Machine-learning estimates, not calculations

crystal, functional, remark, ideal work of separation (W_sep) [J/m²]
Im-3m K(110) on P4/nmm BiOBr(001), ML-r2SCAN+rVV10, this method failed a lab check: work of separation, 0.6
lead zirconate (001) (Pbam)/SnF3(100) (Fm-3m) interface, ML-r2SCAN+rVV10, -, 1
Ta2Ni(110) (I4/mcm)/nickel(110) (Fm-3m) interface, ML-r2SCAN+rVV10, -, 5.4
magnesium chloride (0001) (P-3m1)/gallium selenide (0001) (P-6m2) interface, ML-r2SCAN+rVV10, -, 0.2